Surrogate-model predictions

At the ML-HSE06 level, the Cu_{C}–In_{C} pair in C (Fd-3m) shows a pair binding energy (positive if bound) for (Cu_{C}-In_{C})⁻ from Cu_{C}⁰ + In_{C}⁻ of 3.97 eV.
According to ML-predicted HSE06, Cl on O's site next to interstitial N in α-Al2O3 (R-3c) has a pair binding energy (positive if bound) for neutral pair from neutral constituents of 5.14 eV.